monoclinic CoO₄Zn₃ (C2/c) / ML-r²SCAN+U / m_e*: 0.245 m0
orthorhombic AgF₆IrLi (Pnma) / ML-r²SCAN / m_e*: 18.9 m0
triclinic O₂₉Sr₁₆V₈ (P1) / ML-r²SCAN+U / m_e*: 6.1 m0
K2Pt3US6 (P-3m1) / ML-r²SCAN / m_e*: 1.44 m0
Cr3Ga8Se12 (Pc) / ML-r²SCAN+rVV10 / m_e*: 2.16 m0
monoclinic As₃CsGeHgSe₈ (P2/m) / ML-r²SCAN+rVV10 / m_e*: 0.42 m0
orthorhombic BaCuS₂SeY (Cmcm) / ML-r²SCAN / m_e*: 0.65 m0
Ba2B2RuO8 (Pnma) / ML-r²SCAN / m_e*: 12.5 m0
monoclinic MoNaO₁₉P₆W (P2₁) / ML-r²SCAN+U / m_e*: 4.6 m0
orthorhombic Ge₂MnO₄ (Imma) / ML-r²SCAN+U / m_e*: 0.71 m0
Ba2U2O7 (Fd-3m) / ML-r²SCAN / m_e*: 3.6 m0
SbB2O2F5 (P1) / ML-r²SCAN+rVV10 / m_e*: 2.14 m0
Ca3GeSe4 (Pmn21) / ML-r²SCAN+rVV10 / m_e*: 0.42 m0
monoclinic Br₈Ca₇MnSe₈Tl₈ (P2) / ML-r²SCAN+rVV10 / m_e*: 0.66 m0
SrZnB2O5 (P-1) / ML-r²SCAN+rVV10 / m_e*: 0.52 m0
triclinic Cu₂FeO₆Ta (P-1) / ML-r²SCAN+U / m_e*: 7.6 m0
orthorhombic Sn₂SrTe₃ (Immm) / ML-r²SCAN+rVV10 / m_e*: 0.177 m0
monoclinic AlCsHO₁₀P₃ (P2/c) / ML-r²SCAN / m_e*: 0.50 m0
tetragonal As₆Nb₄O₃₁Zn₆ (I4₁/amd) / ML-HSE06 with spin-orbit coupling where it matters, over all directions / m_e*: 1.52 m0
tetragonal Br₃Cl₉Pt₂Rh₂ (I4/mmm) / ML-r²SCAN / m_e*: 1.39 m0
orthorhombic Na₃O₆Pr₂Y (Fddd) / ML-r²SCAN+rVV10 / m_e*: 0.57 m0
InGa4Te2Se3 (P-1) / ML-r²SCAN+rVV10 / m_e*: 0.39 m0
triclinic Na₂CrO₄·8H₂O (P-1) / ML-r²SCAN+rVV10 / m_e*: 25.9 m0
orthorhombic GeO₄Sm₂Te (Pbcm) / ML-r²SCAN / m_e*: 0.83 m0